Machine-learning estimates for real and hypothetical materials.

Within ML-HSE06, the Sr2Cu3VS6(71-1) surface [C2/c, monoclinic] (from the bulk band edges) is found to have an IP of 5.51 eV.
the TlSbO(SeO3)2(100) surface [Cmcm, orthorhombic] (from the bulk band edges) was studied in ML-r²SCAN+rVV10, where its IP equals 6.18 eV.
Within ML-HSE06, the Sr3As2F(001) surface [C2/c, monoclinic] (from the bulk band edges) is found to have an IP of 2.93 eV.
the chromium tribromide(11-23) surface [R-3, rhombohedral] (from the bulk band edges) was studied in ML-r²SCAN+U+rVV10, where its IP equals 7.13 eV.
the HgPdO3(11-20) surface [R3c, rhombohedral] (from the bulk band edges) was studied in ML-r²SCAN, where its IP equals 6.76 eV.
Within ML-HSE06, the Zn2TeO5(210) surface [Pna2_1, orthorhombic] (from the bulk band edges) is found to have an IP of 8.42 eV.
Within ML-r²SCAN, the (20-25) surface of Na8PtS6 [R-3] (from the bulk band edges) is found to have an IP of 3.82 eV.
Within ML-r²SCAN, the Cs2PbV2O7(01-12) surface [R-3m, rhombohedral] (from the bulk band edges) is found to have an IP of 5.74 eV.